Formula & Space group & Theory & Remark & Result \\
\hline
BaMgSnO$_{4}$ & Imma & ML-r²SCAN & - & valence-band separation E$_{v1}$ − E$_{v2}$ 0.064 eV \\
C$_{11}$H$_{14}$BrNO$_{2}$ & P-1 & ML-r²SCAN+rVV10 shifted to the HSE06 gap & - & ideal solar conversion efficiency of a 0.5 micron thick PV cell without phonon-assisted absorption 0.0 % \\
Mg2HgSe3 & Fdd2 & ML-r²SCAN with spin–orbit coupling & - & r2SCAN gap with SOC 1.62 eV \\
Zn$_{2}$Ni$_{7}$SnPt$_{3}$ & C2/m & ML-r²SCAN & probably metallic, and in good metals electrons carry most of the heat & amorphous limit of the lattice thermal conductivity 1.00 W/m-K \\
KSrFe$_{3}$O$_{6}$ & Pm & ML-r²SCAN & - & upper limit of the phonon spectrum 785 cm-1 \\
CsBaN & P-62m & ML-r²SCAN+rVV10 & - & effective hole mass parallel to the ab plane 1.80 m_0 \\
CaMnCoP$_{2}$ & I-4m2 & ML-r²SCAN & - & ρλ 26.4 ×10⁻¹⁶ Ω m² \\
HfNiFeAu & Pmmm & ML-r²SCAN & - & Young's modulus of elasticity 200 GPa \\
Ir$_{2}$PdAl$_{2}$ & P4/mbm & ML-r²SCAN & - & R at λ = 650 nm 60.1 % \\
BaYNi$_{2}$P$_{2}$ & P-3m1 & ML-r²SCAN & - & N(E$_{F}$) 0.305 per eV per atom \\
LiFe3Co4 & Im-3m & ML-r²SCAN & - & real part of the relative permittivity at 633 nm -0.9 \\
Li2CuGa & P-43m & ML-r²SCAN & - & average volume per atom 13.3 Å^3/atom \\
SrMg$_{2}$Bi$_{2}$ & P-3m1 & ML-r²SCAN+rVV10 shifted to the HSE06 gap & - & threshold energy for direct absorption of 10 per micrometer 2.09 eV \\
B$_{24}$H$_{24}$MnN$_{6}$O$_{8}$S$_{2}$ & P-1 & ML-r²SCAN+rVV10 & - & energy separation to the next conduction band of the same spin 0.10 eV \\
Mn5(TeO3)6Cl2 & P1 & ML-r²SCAN+U+rVV10 & - & volume magnetization μ$_{0M}$ 0.050 T \\
In$_{4}$PbSe$_{8}$ & R-3m & ML-r²SCAN & - & arithmetic mean of the phonon frequencies 114 cm-1 \\